Predictions of a model fitted to DFT (not calculations).

ML-DFT (r2SCAN) run on AgSi gate electrode on a-ZrO2 (remark: a learned potential made the glass; this method failed a lab check) finished: effective work function = 4.00 eV